Surrogate-model predictions for possibly hypothetical materials (not calculations):

When the point defect V_Zn⁰ in CaAg₂Zn₄ (space group P4₂/mnm) (at the Zn-rich extreme) is calculated with ML-r2SCAN, the formation energy is 0.81 eV.
When the point defect V_S⁰ in SrPdS₂ (space group I4₁/amd) (at the S-rich extreme) is calculated with ML-r²SCAN+rVV10, the formation energy is 2.64 eV.
When a neutral Rh vacancy in NbMnRh14 (space group P4/mmm) (Rh-rich) is calculated with ML-r2SCAN, the formation energy is 1.73 eV.
When a neutral Ca vacancy in Ca4TiO5 (space group I-4) (Ca-rich) is calculated with ML-r²SCAN+U, the formation energy is 1.48 eV.
When the point defect V_Cu⁰ in Rb₂CuTaSe₄ (space group Fddd) (at the Cu-rich extreme) is calculated with ML-r²SCAN+rVV10, the formation energy is 1.45 eV.
We ran ML-r2SCAN on a neutral Na vacancy in NaLiSc2W4O16 (space group R3) (Na-rich) and found that its formation energy is 5.59 eV.
When a neutral V vacancy in TlV(HPO3)2 (space group Cmc21) (V-rich) is calculated with ML-r²SCAN+U, the formation energy is 7.03 eV.
When a neutral Al vacancy in RbAlBr3 (space group P-62m) (Al-rich) is calculated with ML-r2SCAN, the formation energy is 2.43 eV.